Approximate values: calculated results with some random noise added.

Density functional theory with approximate HSE06 + spin-orbit coupling puts the electron barrier from the first layer into the second for Al0.8125Ga0.1875As0.0625Sb0.9375/Al0.125Ga0.875Sb on GaSb(001) at about -0.33 eV.
Here the electron barrier from the first layer into the second for the HgMgS (6.25% Hg)/Ge heterojunction, coherently strained to (110)-oriented Ge (remark: this method failed a lab check: barrier for electrons) is given by approximate HSE06 + spin-orbit coupling as -0.3 eV.
For the AlGaSb (43.75% Al)/AlGaSb (6.25% Al) heterojunction, coherently strained to (001)-oriented InAs, the approximate HSE06 + spin-orbit coupling electron barrier from the first layer into the second is -0.57 eV.
The approximate HSE06 + spin-orbit coupling value of the electron barrier from the first layer into the second for the HgMgS (62.5% Hg)/CdMgS (50% Cd) heterojunction, coherently strained to (001)-oriented ZnSe₀.₈₁₂₅Te₀.₁₈₇₅ is about 0.77 eV.
